Calculated results with some random noise added

compound; system; theory; remark; binding energy of the neutral pair [eV]
monoclinic HfO2; La_Hf-Sr_Hf pair; approximate HSE06; "the host may rearrange around La_Hf–Sr_Hf(0); the host may rearrange around Sr_Hf(0)"; 0.61